crystal  space group  functional  result
AuCAs  P2<sub>1</sub>/m, no. 11  ML-r2SCAN meta-GGA  orientation-averaged linear expansion coefficient α(300 K) 7.8 10⁻⁶/K
SrRh<sub>5</sub>Si  P-31m, no. 162  ML-r²SCAN, quasi-harmonic to first order  average linear CTE at room temperature (r2SCAN) 9.3 10⁻⁶/K